Estimates, from a fitted model

Columns: ML-estimated E_g [eV]; ML-estimated thermal expansion coefficient [10⁻⁶/K]; ML-estimated melting temperature [K]; ML-estimated thermal conductivity [W/(m K)]; ML-estimated formation enthalpy [eV/atom]
BaINO3: 3.46 26.0 920 1.2 -1.35
Na<sub>0.98</sub>Li<sub>0.02</sub>I: 5.77 46.9 890 1.3 -1.49
LiYTe<sub>4</sub>O<sub>10</sub>: 3.96 16.7 1100 1.2 -1.75
LiAlGeBr4: 3.32 25.7 530 0.69 -1.22
S<sub>0.95</sub>Se<sub>0.05</sub>: 2.56 30.8 360 1.5 -0.02
MoBr<sub>0.06</sub>Cl<sub>2.94</sub>: 2.54 23.0 700 2.0 -1.17
InAg1.75Bi0.06Sb5.69Se11: 0.91 18.1 830 0.54 -0.27
GaH<sub>3</sub>: 5.73 27.1 230 6.0 0.17
KInGe2O6: 4.21 8.8 1600 4.2 -2.02
OsK<sub>5</sub>Cs<sub>3</sub>Br<sub>12</sub>: 1.85 35.5 730 0.54 -1.64
Si<sub>0.046</sub>Ge<sub>0.2362</sub>Sb<sub>0.7087</sub>Sn<sub>0.009</sub>: 0.46 13.9 730 1.2 -0.02
Ce<sub>0.93</sub>Hf<sub>0.07</sub>O<sub>2</sub>: 3.18 11.2 2800 9 -3.80
TlTaBr<sub>4</sub>O [C2]: 2.57 26.5 670 0.46 -1.43
FeDySe<sub>3</sub>: 0.58 13.3 1400 1.3 -1.23
Cu<sub>2</sub>CdGeS<sub>3.76</sub>Se<sub>0.24</sub>: 1.93 9.1 1200 1.9 -0.51
Mg0.97Fe0.1Ga1.94O4: 4.08 6.9 2000 9 -2.51
C11H7Y: 3.15 25.6 680 3.4 -0.01
SrMg1.2Be1.8SiN4: 4.05 8.8 1800 3.4 -1.26
Rb0.64Nd2Cu3.36Se5: 1.44 16.2 1400 0.70 -1.23
K0.1Na0.4SiPb1.75S4: 2.25 17.7 1100 0.60 -0.75
Zn<sub>0.72</sub>Hg<sub>0.28</sub>Se: 1.41 6.9 1400 1.6 -0.67
SmYO3 [Pnma]: 5.50 9.1 2500 2.3 -3.87
O<sub>4</sub>PdRh<sub>2</sub> [Pnma]: 1.19 6.6 1600 8 -0.87
MgTi<sub>2</sub>V<sub>2</sub>O<sub>10</sub>: 2.56 6.9 1600 2.9 -2.85